These calculated values have been blurred a little, so none is exact.

Here the segregation energy per defect for a Σ19(116) Cu grain boundary with C at interstitial sites 1 and 3 and at the loose substitutional site is given by approximate LDA (VASP, on a learned potential's structure) as -1.08 eV.
Note on carbon hopping between interstitial positions in θ-alumina (charge state -2): upper limit of the migration energy within the (0 0 1) plane with approximate r²SCAN is about 4.05 eV.
System: a nearest-neighbor F_O–v_Mg pair in magnesium oxide; functional: approximate r²SCAN; binding energy (positive means attraction) for (F_O–v_Mg)× from F_O• + v_Mg′: about 1.19 eV.
Modelling Zn migration by the vacancy mechanism in Ag (Fm-3m, fcc, on Ag's site, paired with a vacancy of Ag) with approximate r²SCAN, one finds that the highest saddle-point energy for solute jumps is about 0.1 eV.
Going by approximate r²SCAN, the bulk-to-interface segregation energy ΔE_seg (In0.5Al0.5P bulk reference) for Sn in place of Al, Ga or In at the interface of In0.5Al0.5P on In0.5Ga0.5P(001) (0.78×10¹⁴ per cm²) should be about -0.21 eV.
According to approximate HSE06, the binding energy (positive means attraction) for neutral defects for Se on P's site next to Si on In's site in zinc-blende InP (F-43m) equals -0.7 eV.
The predicted binding energy (positive means attraction) for (La_Zr–Mg_Zr)′′′ from La_Zr′ + Mg_Zr′′ for a nearest-neighbor La_Zr–Mg_Zr pair in monoclinic zirconia, using approximate r²SCAN, is about 0.0 eV.
The intergranular segregation free energy for Te in Cu at 800 K, according to approximate r²SCAN, is about -1.08 eV.
What does approximate r²SCAN give for the monovacancy formation energy of diffusion of ruthenium-site zirconium via ruthenium vacancies in ruthenium? 3.14 eV.
With approximate PBE0, the (+3/+2) CTL above the VBM for a nearest-neighbor Al_In–Mo_In pair in cubic indium oxide is about 1.5 eV.
For substitutional Al on Si site 2 (1 Ti, 2 Ge and 2 Si neighbors) in plane 1 of the amorphous Ti0.33(Si,Ge)0.67/Si0.5Ge0.5 interface (sample 2), we find the approximate HSE06+SOC electron injection barrier shift to be 0.33 eV.
Checked the approximate r²SCAN (0/-1) CTL above the VBM for a nearest-neighbor Al_In–Mg_In pair in bixbyite indium oxide (#206) and got about 0.48 eV.
As for Zn in place of Ge at the interface of GaAs on Ge(110) (1.46×10¹⁴ per cm²), the interface segregation energy E_seg with respect to bulk Ge with approximate HSE06 comes out at -0.19 eV.
The approximate r²SCAN value of the lowest site segregation energy ΔE_seg for Ni alloyed with Ag (T = 700 K) is about -1.0 eV.
Density functional theory with approximate r2SCAN+rVV10 with HSE06 band edges puts the electron barrier from the bottom layer into the top layer for In2Se3-oct on PbI2 at -1.47 eV.
For Al substituting for Si in the amorphous Ti0.50(Si,Ge)0.50 film of a contact to Si0.5Ge0.5 (sample 7, site 11, 7 Ti and 2 Si neighbors), the electron injection barrier shift at the approximate HSE06+SOC level of theory is 0.01 eV.
Our approximate HSE06+SOC estimate of the electron barrier from the first layer into the second layer for the Hg0.0625Zn0.0625Mg0.875Te/CdTe heterojunction, (001) orientation, at the in-plane lattice constant of CdTe is -0.85 eV.
